Please note that all values here are machine-learned estimates of the indicated method's results, not actual calculations or measurements. Some random noise has been added.

Here the interface segregation energy for As at a site normally held by Si placed at the a-Y$_{0.8}$Ta$_{0.2}$O$_{1.7}$-on-SiGe$_3$(001) interface (remark: an idealized interface; a learned potential made the glass) is given by ML-estimated r2SCAN meta-GGA as -0.7 eV.
Checked the ML-estimated r2SCAN meta-GGA segregation energy for an extra Zn atom between lattice sites placed at the a-Ga$_2$O$_3$-on-Si(100) interface (remark: an idealized interface; a learned potential made the glass) and got -1.46 eV.
With ML-estimated HSE06 hybrid DFT, the binding energy (positive if they attract) (between neutral defects) for sulfur at the oxygen position adjacent to ruthenium at the zinc position (S_{O}–Ru_{Zn}) in wurtzite ZnO (P63mc) is 0.3 eV.
Going by ML-estimated HSE06 hybrid DFT, the association energy for neutral pair from neutral constituents (energy cost of separating the pair) for the (Bi_{Ge}–W_{i}) defect complex in α-germanium should be -0.1 eV.
